ML-r2SCAN+U gives a (041)-oriented orthorhombic NiSeO$_{4}$ surface (Cmcm) a mean of the two principal surface stresses (tension positive) of 0.68 N/m.
ML-DFT-r2SCAN gives a (101)-oriented orthorhombic HfTmCuS$_{4}$ surface (Imma) a mean of the two principal surface stresses (tension positive) of -0.59 N/m.
ML-DFT-r2SCAN gives a (10$\bar{1}$)-oriented monoclinic NiAgPO$_{4}$ surface (P2$_{1}$/c) a mean of the two principal surface stresses (tension positive) of 1.31 N/m.
ML-DFT-r2SCAN predicts that a (11$\bar{2}$1)-oriented trigonal W$_{2}$S$_{5}$ surface (P3m1) has a mean of the two principal surface stresses (tension positive) of 0.38 N/m.